Machine-learning estimates, not calculations

Crystal & System & Method & Remark & Charge-state transition level (2−/−) referenced to the VBM [eV] \\
\hline
sapphire (alumina) & beryllium dopant on an aluminum site paired with an iron dopant on an aluminum site & ML-estimated DFT-HSE06 & shallow levels aren't counted & 4.77 \\